These calculated values have been blurred a little, so none is exact

monoclinic HfO2 (space group P21/c), N_O-V_O pair by approximate HSE06 -> -1/-2 thermodynamic level (from VBM) 5.71 eV
bixbyite Y2O3, interstitial W atom carrying total charge +6 by approximate r2SCAN (remark: In r2SCAN a form with the displaced host atom further from the guest, or the host further rearranged, lies up to 0.9 eV below the lowest compact form) -> energy barrier for diffusion (excluding formation) (in all three dimensions) 2.16 eV
zinc-blende GaP, substitutional Cd on the Ga site and the Mg_Ga substitutional defect side by side by approximate HSE06 -> charge-conserving binding energy for Cd_Ga(-1) + Mg_Ga(-1) + 2 h⁺ → Cd_Ga–Mg_Ga(0) 0.26 eV
zinc-blende GaAs (space group F-43m), Mg_Ga-N_As complex by approximate HSE06 -> binding energy with the Fermi level at the conduction band's bottom 0.77 eV
4H-SiC (space group P6_3mc), defect pair of Si-site vanadium and Si-site As by approximate DFT-HSE06 -> association energy for Fermi energy at the valence band edge (positive if bound) -0.88 eV
monoclinic ZrO2 (space group P21/c), nearest-neighbor pair of Sc in place of one Zr atom and substitutional Mg on the Zr sublattice by approximate HSE06 -> energy gain upon Mg_Zr(-2) + Sc_Zr(-1) → Mg_Zr–Sc_Zr(-3) -0.24 eV
wurtzite GaN (space group P63mc), single B atom replacing Ga paired with S at a site normally held by N at nearest-neighbour distance by approximate HSE06 -> binding energy of the +1 complex 1.04 eV
Hf0.5Zr0.5O2 in hafnia's polar orthorhombic form, with Hf and Zr in alternate (001) planes, N on O's site next to W on Hf's site by approximate HSE06 (remark: a level of N_O–W_Hf may be missing) -> energy lowering upon pairing, N_O(-1) + W_Hf(+1) → N_O–W_Hf(0) 1.34 eV
ZnTe (space group F-43m), O(i) in the 0 charge state, zinc-blende by approximate r2SCAN -> energy barrier for diffusion (excluding formation) (in all three dimensions) 0.91 eV
bulk 2H-MoS2, N_S-Ta_Mo complex by approximate HSE06 -> CBM-referenced depth of ε(-1/-2) 0.82 eV
α-quartz SiO2, C on Si's site next to interstitial Na by approximate HSE06 (remark: C_Si–Na_i can rearrange into a lower defect) -> thermodynamic +2/+1 level above the valence band -0.2 eV
zinc-blende CdTe, substitutional In on the Cd sublattice beside In at a Cd site by approximate HSE06 -> energy of the +2/0 transition above the valence band top 1.49 eV
diamond, complex of a Sn atom occupying a C site and a C_i interstitial by approximate HSE06 (remark: Sn_C–C_i(+2) may not be converged; Sn_C–C_i(+1) may not be converged; at or just beyond a band edge in HSE06) -> distance of the +2/+1 level below the conduction band 5.6 eV
rutile SnO2, nearest-neighbour configuration of the Zn-on-Sn substitution and a single Zn atom replacing Sn by approximate HSE06 -> binding energy (positive if they attract) (Zn_Sn(-2) + Zn_Sn(-1) → Zn_Sn–Zn_Sn(-3)) 0.4 eV
anatase TiO2, single Nb atom replacing Ti as a nearest neighbour of substitutional Al on the Ti site by approximate HSE06 -> binding energy (positive if they attract) (Al_Ti(-1) + Nb_Ti(+1) → Al_Ti–Nb_Ti(0)) -0.09 eV
wurtzite AlN, Hf at a site normally held by Al with one Hf atom in place of a host Al atom as its nearest neighbour by approximate HSE06 -> defect-pair binding energy for Hf_Al(0) + Hf_Al(+1) → Hf_Al–Hf_Al(+1) 0.85 eV